Estimated by a model fitted to DFT

[ML-r2SCAN+rVV10] Pm-3m Ti3AlN(100) on P-6m2 WN(0001): work of interfacial separation = 4.89 J m⁻²
[ML-r2SCAN+rVV10] cubic LaRh2(110)/monoclinic MoO2(100) interface: work of interfacial separation = 2.07 J m⁻²
[ML-r2SCAN+rVV10] cubic Mo3Ge(100)/SiO2(100) (I-42d) interface (remark: this method failed a lab check: work of separation): work of interfacial separation = 2.25 J m⁻²
[ML-r2SCAN+rVV10] orthorhombic Hf3AlN(001)/hexagonal PtSn(10-10) interface: work of interfacial separation = 2.84 J m⁻²